GaPt3Si4 (#194) by ML-r²SCAN -> theoretical density 10.0 g/cm3